Estimated by a model fitted to DFT

compound & space group & case & method & result \\
\hline
Si2N2O & Cmc21 & B on Si's site next to interstitial Mn & surrogate HSE06 & binding energy of the -2 complex -0.34 eV \\
monoclinic ZrO2 & - & Sb-on-Zr substitution with Al occupying one Zr site as its nearest neighbour & ML-predicted HSE06 & Fermi-level-dependent binding energy at the conduction band's bottom 0.14 eV \\